Machine-learning estimates for possibly hypothetical materials

Crystal; Space group; Theory; Result
nickel cobalt lithium germanide NiCo4Li2Ge; P4/mmm; ML-r2SCAN meta-GGA; plasma energy 5.12 eV
barium silver scandium sulfide BaAgScS3; P-4n2; ML-r2SCAN meta-GGA; effective hole mass 0.87 m0